Machine-learning estimates, not calculations

At the surrogate r2SCAN+rVV10 level, Im-3m Ta(100) on Fd-3m Si(100) (remark: this method failed a lab check: work of separation) shows a work of separation of 4.43 J/m².

According to surrogate r2SCAN+rVV10, Fm-3m Pb(110) on Pcca BiGaO3(100) (remark: this method failed a lab check: work of separation) has a work of separation of 0.66 J/m².

According to surrogate r2SCAN+rVV10, TeO<sub>2</sub> (100) with a CdAs<sub>2</sub>O<sub>6</sub> (10-10) overlayer has a work of separation of 0.55 J/m².

At the surrogate r2SCAN+rVV10 level, P4/nmm Ta2Se(001) on R-3m As(0001) shows a work of separation of 0.36 J/m².

At the surrogate r2SCAN+rVV10 level, Sr (001)/graphite-structured C (0001) (remark: this method failed its lab check) shows a work of separation of 0.68 J/m².

According to surrogate r2SCAN+rVV10, Na<sub>2</sub>S (111) with an InP (110) overlayer has a work of separation of 0.35 J/m².

According to surrogate r2SCAN+rVV10, P63/mmc Re(10-10) on Fdd2 Y3Ge5(001) has a work of separation of 3.75 J/m².

At the surrogate r2SCAN+rVV10 level, CuInTe<sub>2</sub> (001) with a MgF<sub>2</sub> (110) overlayer shows a work of separation of 0.38 J/m².

At the surrogate r2SCAN+rVV10 level, AgAlO<sub>2</sub> (10-10) with a LaOF (100) overlayer shows a work of separation of 0.83 J/m².

At the surrogate r2SCAN+rVV10 level, AuBr (001) with an AlB2-type YSi<sub>2</sub> (10-11) overlayer (remark: this method failed a lab check: work of separation) shows a work of separation of 0.32 J/m².

At the surrogate r2SCAN+rVV10 level, I4/m Zr5Te4(100) on I4/mmm MoSi2(110) shows a work of separation of 1.13 J/m².

According to surrogate r2SCAN+rVV10, CrO<sub>2</sub> (100) with a HfRu (110) overlayer has a work of separation of 3.18 J/m².

At the surrogate r2SCAN+rVV10 level, Pm-3m TbHg(100) on R-3m RbHoSe2(10-14) (remark: this method failed a lab check: work of separation) shows a work of separation of 1.31 J/m².

According to surrogate r2SCAN+rVV10, Ti<sub>2</sub>GaN (0001) with a LaH<sub>2</sub> (111) overlayer has a work of separation of 2.24 J/m².

At the surrogate r2SCAN+rVV10 level, R-3m NaHF2(11-20) on F-43m ZnS(110) shows a work of separation of 0.59 J/m².

At the surrogate r2SCAN+rVV10 level, BaS (100) with a SnF<sub>4</sub> (001) overlayer shows a work of separation of 0.36 J/m².